crystal  symmetry  theory  result
Cu₂HgSbSe₄  No. 31  ML-r2SCAN+rVV10  elastic tensor component C44 13.3 GPa
Ta₄₈Ge₁₅Sb  No. 58  ML-DFT-r2SCAN  highest plasma frequency ω_p in any direction 2.61 eV
Y3Mg2In4  C2/m  ML-DFT-r2SCAN  Im(ε) at 633 nm 19.2
FePd₂Al  No. 139  ML-DFT-r2SCAN  imaginary part of the interband dielectric function at 3 eV 11.6
In8Pb2Sn  R-3m  ML-DFT-r2SCAN  atomisation energy per atom 2.47 eV atom⁻¹
AgPdTe  No. 12  ML-r2SCAN+rVV10  ρλ 17.5 ×10⁻¹⁶ Ω m²
ZrNb₃CrFe₄Sb₁₂  No. 123  ML-DFT-r2SCAN  magnetization M 0.001 μ_B/atom
BaAg2SiSe3S  Cm  ML-DFT-r2SCAN  mass per unit volume 5.29 g/cm³
potassium tetraiodozincate (K₂ZnI₄)  No. 11  ML-r2SCAN+rVV10  bulk modulus of elasticity 11 GPa
V₅Ag₁₅Se₈S₁₂  No. 26  ML-r2SCAN+rVV10  density-of-states mass m_d* for holes 1.51 m₀
Cu17Zr2  R-3m  ML-DFT-r2SCAN  modulus of elasticity in tension 147 GPa
CsTl₅Br₆  No. 12  ML-r2SCAN + SOC  SOC-induced conduction-band spin splitting 0.0 meV
TiIr₂Co  No. 40  ML-DFT-r2SCAN  absorptive part ε_2 of the interband dielectric function averaged from 800 to 2500 nm 43.6
Ba₂CaAg₃Sn₃Au₃S₁₂  No. 5  ML-r2SCAN+rVV10  Poisson ratio 0.335
CdMgZnO3  C2/m  ML-DFT-r2SCAN  elastic tensor component C12 111 GPa
Li₁₄MgGe₄  No. 122  ML-DFT-r2SCAN  electron mass m* in the basal (ab) plane 0.36 m₀